# Output of a DFT surrogate for possibly hypothetical materials

According to ML-DFT-r2SCAN, TmP$_9$Os$_2$Pt$_3$ in R$\bar{3}$m has a bulk modulus of 181 GPa.

According to ML-DFT-r2SCAN, Y6Ge2AsS3 in C2/m has a bulk modulus of 80 GPa.

At the ML-DFT-r2SCAN level, K$_2$BaZn$_3$F$_{12}$ in R$\bar{3}$m shows a bulk modulus of 55 GPa.

According to ML-DFT-r2SCAN, Sc5Sn2As in I4/mcm has a bulk modulus of 77 GPa.